Estimates from a network trained on simulations for possibly hypothetical materials (not first-principles results)

Mo(110) on a TeO2(101) substrate was studied in ML-r²SCAN+rVV10 (remark: this method failed a lab check), where its work of separation (WoS) equals 2.87 J/m2. RbGaO2 in Pbca was studied in ML-HSE06, where its estimated band gap equals 4.84 eV. orthorhombic SrSi6N8(010) covered by CuAl2-type FeSn2(100) was studied in ML-r²SCAN+rVV10 with HSE06 band edges (remark: this method failed a lab check), where its Φ_Bn equals 2.46 eV. Within ML-r2SCAN, Ta58Al42 amorphous alloy (at.%) (remark: a learned potential made the glass) is found to have a ΔE_f of -0.09 eV atom⁻¹. La3Sm2In7P3 in #191 was studied in ML-r2SCAN, where its bulk modulus B_0 equals 64 GPa. the (210) Cd2Ge2As3P surface in #5 was studied in ML-r2SCAN, where its E_vac − E_VBM equals 5.23 eV. Within ML-r2SCAN, the (010) surface of Na3IrF7 in Cm is found to have a surface energy per unit area of 0.35 J/m2. Within ML-r²SCAN+rVV10 with HSE06 band edges, CoAl(110) on an Y2Si2O7(110) substrate is found to have a Φ_Bn of 2.35 eV.